Approximate values from a learned model for known or invented materials:

[ML-r²SCAN+rVV10] orthorhombic Be4NSbTe [Cmcm, orthorhombic], at 300 K: CV/V = 2.13 MJ/(m³ K)
[ML-DFT-r2SCAN] cubic BaLa2O2S2 [Fd-3m, cubic], at 300 K: CV/V = 1.49 MJ/(m³ K)